Compound & Symmetry & Case & Functional & Remark & Result \\
\hline
Ag₈Zn₄Sr₃Ba & Pmmm, orthorhombic & - & ML-r2SCAN & - & modulus of rigidity (G) 17.7 GPa \\
BiScTe3 & R3m & Pb on Bi's site & ML-HSE06 & further charges may be stable & (0/-) thermodynamic transition level above the valence band edge 0.00 eV \\
AlP(001)–ZrNi₂Si₂ interface & - & - & ML-r2SCAN & - & γ_int 1.04 J m⁻² \\
film of LaPd₃(111) on Li₂O(111) & - & - & ML-r2SCAN+rVV10 & this method failed a lab check & ideal work of separation 0.76 J m⁻² \\
Al₃Zn₂Ag₄ & C2/m, monoclinic & - & ML-r2SCAN & - & compression modulus 100 GPa \\
C₆H₅OF & P2₁, monoclinic & - & ML-r2SCAN+rVV10 & - & electron effective mass 4.7 m_0 \\
amorphous S59Hf25Ge11Al5 oxide & - & - & ML-r2SCAN & a learned potential made the glass & dielectric constant κ (static) 7.00 \\
ZnNi₂Se₃ & Cmc2₁, orthorhombic & (100) face & ML-r2SCAN & - & surface energy 0.37 J m⁻² \\